ML estimates for known or invented materials (not simulated directly)

ML-r2SCAN run on NiPd [R-3m], (01-12) slab finished: nitrogen adsorption energy calculated with the r²SCAN functional = 0.2 eV
ML-RPBE run on La11In6Ge4 [I4/mmm], (105) surface finished: oxygen adsorption energy calculated with the RPBE functional = -2.9 eV